Estimates, from a fitted model

# ML-estimated phononic thermal conductivity [W m⁻¹ K⁻¹]; ML-estimated modulus of compression [GPa]; ML-estimated volume per atom [Å³ per atom]; ML-estimated Hill shear modulus [gigapascals]
CaLa3Bi5 (space group P63/mcm) = 1.25, 56, 31.4, 23.3
Sr3Sb2 = 1.03, 34.6, 36.7, 19.1
Si2Ag8Sb = 0.73, 87, 17.65, 27.1
intermetallic RuEuPb6 = 0.85, 46.4, 27.5, 18.4
tantalum molybdenum cobalt antimonide (Ta0.6075Mo0.2025CoSb) = 2.87, 147, 17.54, 70
Ce0.91Fe4Sb11.3715P0.5985 = 1.61, 92, 21.8, 60
iron niobium vanadium antimonide (Fe1.05Nb0.75V0.25Sb) = 11.1, 149, 16.98, 81
intermetallic TiSnAu (space group F-43m, No. 216) = 4.72, 110, 19.66, 44.2
strontium cobalt iridium antimonide (SrCo0.96Ir0.04Sb) = 2.86, 58, 25.0, 30.4
neodymium iron osmium antimonide (Nd0.85Fe3.2Os0.8Sb12) = 1.20, 94, 22.6, 58
SiBiS3 = 1.80, 35.3, 23.7, 17.4
Sb1.8Bi0.2S3 = 0.86, 30.5, 24.4, 17.0
CuVSeO = 2.62, 107, 13.59, 39.9
intermetallic TiMnSn = 5.1, 99, 17.17, 54
niobium zinc beryllium antimonide (Nb0.86Zn0.9Be0.1Sb) = 2.99, 110, 18.99, 60
niobium cobalt nickel antimonide (Nb0.86Co0.96Ni0.04Sb) = 3.90, 150, 17.51, 71
BaInCuSe3 = 0.93, 41.8, 26.7, 21.2
Ni6Ge2.76P0.24 = 2.04, 173, 11.75, 52
SeVNi2 = 5.1, 142, 13.02, 44.8
niobium rhodium cobalt antimonide (Nb0.85Rh0.6Co0.4Sb) = 3.48, 147, 18.63, 61
InSiSe3 (space group R-3, No. 148) = 2.04, 37.1, 25.1, 17.7
ytterbium telluride (Yb2Te3) (space group Fddd, No. 70) = 1.56, 44.0, 32.5, 20.0
Ce0.91Fe4Sb11.95P0.02 = 1.57, 90, 22.2, 59
platinum rhodium antimonide (Pt0.995Rh0.005Sb2) = 6.9, 153, 22.3, 67